Crystal; Symmetry; Functional; Absorptive part of the interband relative permittivity at 0.5 eV
hexagonal LaRh4B (lanthanum rhodium boride); P6/mmm; ML-r2SCAN meta-GGA; 79
triclinic Ba3CuGa2 intermetallic; P-1; ML-r2SCAN meta-GGA; 40.8
rhombohedral Y3PtAl8 intermetallic; R3m; ML-r2SCAN meta-GGA; 65
orthorhombic Ca6BAs3P2Pd6; Cmcm; ML-r2SCAN meta-GGA; 18.8
La2ScIn2PdPt4; P-4m2; ML-r2SCAN meta-GGA; 85
tetragonal Ca2In8Ge (calcium indium germanide); P4/mmm; ML-r2SCAN meta-GGA; 137
Nb4Ir2In5; P2/m; ML-r2SCAN meta-GGA; 61
tetragonal Mg8Ag4Cd intermetallic; I4/mmm; ML-r2SCAN meta-GGA; 113